Machine-learning estimates for real and hypothetical materials (not simulated directly):

| formula | space group | theory | mean atomic volume [Å³/atom] |
|---|---|---|---|
| monoclinic NbMo2O6 | Pc | ML-r2SCAN+U | 12 |
| monoclinic Sr8AgGa2 | C2/m | ML-r²SCAN | 39 |
| SrMgRu | Pnma | ML-r²SCAN | 24 |
| tetragonal Si2Mo3Tc4Bi | P4/mmm | ML-GGA-PBEsol | 16 |
| orthorhombic Y6CuS4 | Cmcm | ML-r²SCAN | 23 |
| Ba3MnCo4Sn3Sb | P-43m | ML-r²SCAN | 25 |
| tetragonal MnTl2I4 | P4_2/mbc | ML-r²SCAN | 41 |
| TlRbMnSiSe4 | R-3m | ML-r2SCAN+rVV10 | 28 |
| orthorhombic V5As | Cmmm | ML-LDA | 13 |
| Ta2Te5 | P21/m | ML-r2SCAN+rVV10 | 28 |
| Ni2ZrGe | Cmcm | ML-r²SCAN | 14 |
| orthorhombic MgRh2Mn5 | Immm | ML-r²SCAN | 15 |
| RbPaO3 | Pm-3m | ML-r2SCAN+rVV10 | 16 |
| Cu7RhSi12 | P21212 | ML-r²SCAN | 15 |
| Li2GaBSe4 | I-4 | ML-r²SCAN | 21 |
| tetragonal Be2P2O6 | P4_32_12 | ML-optB86b-vdW | 12 |
| rhombohedral Sn4SrF10 | R-3m | ML-r²SCAN | 17 |
| orthorhombic Cu2Ca28InAlO32 | Cmmm | ML-r2SCANh | 14 |
| tetragonal La2RuInC | P4/mmm | ML-r²SCAN | 23 |
| ScAlHfO5 | R3m | ML-r2SCAN+rVV10 | 12 |
| LaZnSi | P63/mmc | ML-GGA-PBEsol | 22 |
| orthorhombic Tl2HgTe2 | Ibam | ML-r2SCANh | 35 |
| CuCr3Se6 | P63/mcm | ML-r²SCAN | 20 |
| triclinic Cs8Mo3N12(AsN4) | P1 | ML-r2SCAN+U | 24 |
| cubic Na3Hf3GeSb3O17 | P-43m | ML-r²SCAN | 12 |
| monoclinic K3Ba5GaP8N2 | Cm | ML-r2SCAN+rVV10 | 28 |
| orthorhombic ZrIn2WO8 | C222 | ML-r2SCAN+U | 13 |
| rhombohedral SrAgAuHf | R3m | ML-r²SCAN | 25 |
| monoclinic CrSOF2 | P2_1/m | ML-r2SCAN+rVV10 | 14 |
| tetragonal ScHfZn | P4mm | ML-r²SCAN | 20 |
| monoclinic Sr2Pt(AsO4)2 | C2/m | ML-r²SCAN | 15 |
| trigonal CaCu3H8Pt4O8 | P-31c | ML-r2SCAN+rVV10 | 9.8 |